Estimated by a model fitted to DFT

crystal  method  remark  work of separation [J/m²]
Dy (10-10) (P6_3/mmc) covered by Y2C (0001) (R-3m)  surrogate r²SCAN+rVV10  -  1.69
Be (0001) on top of RuO2 (101)  surrogate r²SCAN+rVV10  this method has passed no lab check, and failed one on pairs that react  4.07